Ba3ZrSnO6 (R-3) by ML-HSE06 → predicted E_gap 2.92 eV